V₂CS₂ (P3̄m1, No. 164) was studied in ML-r2SCAN, where its max. atomic moment equals 0.300 μ_B.
Sr₂Ag₂NiO₂Se₂ (I4/mmm, No. 139) was studied in ML-r2SCAN, where its maximum sphere-projected spin moment equals 1.46 μ_B.